Machine-learning estimates, not calculations

{"formula": "fcc Pd(111)/cubic CdSe(111)A stack", "xc": "estimated r2SCAN+rVV10", "remark": "this method failed a lab check: work of separation", "work of separation per unit area [J/m2]": 1.77}
{"formula": "I41/amd Sn(110) on R-3c InF3(10-14)", "xc": "estimated r2SCAN+rVV10", "remark": "this method failed a lab check: work of separation", "work of separation per unit area [J/m2]": 1.01}
{"formula": "orthorhombic Y3Ge4(001)/hexagonal PtSb(10-11) stack", "xc": "estimated r2SCAN+rVV10", "work of separation per unit area [J/m2]": 2.48}
{"formula": "α-W(110)/hexagonal ZrNi3(10-10) stack", "xc": "estimated r2SCAN+rVV10", "work of separation per unit area [J/m2]": 5.12}
{"formula": "Mg(0001)/zircon-structured ZrSiO4(100) stack", "xc": "estimated r2SCAN+rVV10", "remark": "this method failed a lab check: a work of adhesion's change between two substrates", "interface separation energy [J/m2]": 0.94}
{"formula": "Pnma TiB(001) on P63/mmc Zr3Al3C5(0001)", "xc": "estimated r2SCAN+rVV10", "work of separation per unit area [J/m2]": 3.26}
{"formula": "rutile RuO2(100)/trigonal SrMg2As2(0001) stack", "xc": "estimated r2SCAN+rVV10", "remark": "this method failed a lab check: work of separation", "work of separation per unit area [J/m2]": 1.38}
{"formula": "cubic CdSe(110)/perovskite GdGaO3(001) stack", "xc": "estimated r2SCAN+rVV10", "work of separation per unit area [J/m2]": 0.7}